AgCl<sub>6</sub>PtRb (P312)
functional: ML-hybrid DFT (HSE06)
predicted direct gap E<sub>g</sub>,dir with spin-orbit coupling included: 2.72 eV